Output of a DFT surrogate for known or invented materials (not first-principles results)

HfTiN2 (P63/mmc)
functional: ML-DFT (r2SCAN)
widest phonon gap: 141 cm-1

CsNdTe2 (R-3m, #166)
functional: ML-r²SCAN+rVV10
widest phonon gap: 2 cm-1

C9H11NOS (P-1, #2)
functional: ML-DFT (r2SCAN)
widest phonon gap: 1287 cm-1

La2O7TaY (Imma, #74)
functional: ML-DFT (r2SCAN)
widest phonon gap: 43 cm-1

Ag2MnO6Te (R3, #146)
functional: ML-r²SCAN+U
widest phonon gap: 48 cm-1

IrMn3Se8 (R-3m, #166)
functional: ML-r²SCAN+rVV10
widest phonon gap: 14 cm-1

CdC4As2H4Cl2 (C2/m, #12)
functional: ML-r²SCAN+rVV10
widest phonon gap: 1690 cm-1

MoFeB (Pnma)
functional: ML-DFT (r2SCAN)
widest phonon gap: 120 cm-1